Estimates, from a fitted model

# ML-estimated zero-frequency dielectric constant; ML-estimated characteristic Debye temperature [kelvin]
Y<sub>0.9</sub>Gd<sub>0.1</sub>I<sub>3</sub>, 6.8 126
BaDyHCl<sub>4</sub>, 9.2 220
Ba<sub>8</sub>NbSiAs<sub>3</sub>O<sub>16</sub>, 13.9 294
Sr<sub>3</sub>NdSm<sub>2</sub>Nb<sub>5</sub>O<sub>20</sub>, 27.9 412
CoSbO<sub>4</sub>, 12.6 571
OsBr<sub>4</sub>, 5.8 121
Sr<sub>2</sub>BaSi<sub>2</sub>O<sub>7</sub>, 10.9 419
Sc<sub>2</sub>ZnO<sub>4</sub>, 13.3 600